Surrogate-model predictions

ML-estimated HSE06 gives the Mg_Si-Sb_C pair in 4H-SiC in P63mc a neutral binding energy of 4.11 eV.

ML-predicted HSE06 predicts that a complex of F replacing a N atom and interstitial N in wurtzite GaN in P63mc (remark: shallow levels aren't counted) has a transition level for +2/+1 relative to the VBM of 0.32 eV.

ML-estimated HSE06 predicts that P on Si's site next to interstitial Na in diamond cubic Si (remark: shallow levels aren't counted) has an energy of the +2/0 transition above the valence band top of 0.84 eV.

estimated HSE06 gives the first-neighbour pair formed by Y at a site normally held by Zr and a vacant Zr site in monoclinic ZrO2 an equilibrium binding energy at the conduction band's bottom of -0.5 eV.